Estimates for ideal, clean interfaces

According to estimated r2SCAN+rVV10, tetragonal TiAl3 (001) deposited on fluorite-type HgF2 (110) (remark: this method failed a lab check: work of separation) has a W_sep of 3.9 J m-2.
At the estimated r2SCAN+rVV10 level, orthorhombic Ag3PS4 (100) deposited on zinc-blende AlSb (110) shows a W_sep of 0.9 J m-2.
According to estimated r2SCAN+rVV10, WC-type MoP (10-10) deposited on β-W (100) has a W_sep of 4.8 J m-2.
According to estimated r2SCAN+rVV10, cubic Mo3Si (100) deposited on cubic ScAl3 (111) has a W_sep of 3.5 J m-2.
According to estimated r2SCAN+rVV10, I4/mcm CuAl2(211) on P6/mmm ThNi2(10-11) has a W_sep of 3 J m-2.
According to estimated r2SCAN+rVV10, cubic SrMg (110) deposited on monoclinic Ni3Sn4 (20-1) has a W_sep of 1.9 J m-2.
According to estimated r2SCAN+rVV10, cubic NiAl (110) deposited on hexagonal AgCoO2 (10-10) (remark: this method failed a lab check: work of separation) has a W_sep of 2.2 J m-2.
At the estimated r2SCAN+rVV10 level, the AgMg (110)/Sc-terminated ScB2 (0001) interface (remark: this method has passed no lab check, and failed one on pairs that react) shows a W_sep of 2.3 J m-2.
According to estimated r2SCAN+rVV10, the CoAl (110)/InTaO4 (010) interface (remark: this method failed a lab check: a work of adhesion's change between two substrates) has a W_sep of 1.8 J m-2.
According to estimated r2SCAN+rVV10, TiSi2 (010) [Cmcm] deposited on cubic La (110) has a W_sep of 3.1 J m-2.
At the estimated r2SCAN+rVV10 level, hexagonal Hf (10-11) deposited on cubic SrTl (110) shows a W_sep of 2.1 J m-2.
According to estimated r2SCAN+rVV10, cubic Mo3Ga (110) deposited on cubic LaPd3 (100) has a W_sep of 4.1 J m-2.
At the estimated r2SCAN+rVV10 level, orthorhombic BiF3 (100) deposited on antiperovskite Na3OCl (100) shows a W_sep of 1.5 J m-2.
At the estimated r2SCAN+rVV10 level, rhombohedral LiPb (11-20) deposited on cubic LaRh2 (110) shows a W_sep of 2 J m-2.
According to estimated r2SCAN+rVV10, the Pt3Sn (111)/HfN (110) interface (remark: this method has passed no lab check, and failed one on pairs that react) has a W_sep of 3.9 J m-2.
According to estimated r2SCAN+rVV10, P63/mmc Nb2GaC(0001) on F-43m GaAs(110) (remark: this method failed a lab check: work of separation) has a W_sep of 3 J m-2.